According to ML-r2SCAN+rVV10 and r2SCAN, BeCl2 (I-42d) has a largest harvesting figure of 0.33 GPa.